Output of a DFT surrogate for possibly hypothetical materials (not simulated directly):

Within ML-r²SCAN, AlCa₆Mo₂ in #189 is found to have a bulk modulus B of 34 GPa.
Within ML-r²SCAN, Ru2TiSi in P4/mmm is found to have a spin-orbit-corrected formation energy per atom of -0.84 eV atom⁻¹.
Within ML-r2SCAN+rVV10 with HSE06 band edges, tetragonal zinc antimonate (101) covered by hexagonal Ti₂GaN (0001) (remark: this method failed a lab check) is found to have a p-type SBH of 3.23 eV.
Ac₆O₁₃Zn₄ in #8 was studied in ML-r2SCAN+U, where its frequency of the uppermost LO branch as q → 0 equals 624 cm-1.
BiS₂Tl in #166 was studied in ML-r2SCAN+rVV10, where its estimated band gap volume deformation potential equals 3.68 eV.
Sr2Au3Ca4Al in P-4m2 was studied in ML-r²SCAN, where its mean imaginary dielectric constant ε₂ due to interband transitions at wavelengths of 800 to 2500 nm equals 32.9.
Al₂Mo₃Nb₄V₃ in #33 was studied in ML-r²SCAN, where its interband imaginary permittivity ε″ at 0.75 eV equals 77.
Within ML-r2SCAN+U, F₆LiV in #4 is found to have a paramagnetic Curie–Weiss temperature of -1 K.
Within ML-r²SCAN, Fe₂Nb₂Sr in #139 is found to have a reflectivity at the dip wavelength of 48.9 %.
HoRbS₂ in #166 was studied in ML-r2SCAN+rVV10, where its θ_D (from mean phonon frequency) equals 307 K.
Within ML-r²SCAN, Mg12Pd3Ga in P4/mmm is found to have a B/G ratio of 2.00.
Within ML-r²SCAN, In5Ga5Al2 in C2/m is found to have a universal anisotropy of 2.57.